Machine-learning estimates for possibly hypothetical materials (not first-principles results):

compound; symmetry; theory; result
tetragonal KAu₄Pt₄; P4₂/nmc; ML-r²SCAN+rVV10; E_coh 4.47 eV per atom
CsLi2As; I4/m; ML-r²SCAN with spin–orbit coupling; coefficient α of the SOC-induced valence-band spin splitting 0.0000 eV Å